Formula, Functional, Interface energy [J/m²]
VNi₃/InP(110) interface, ML-r2SCAN, 0.56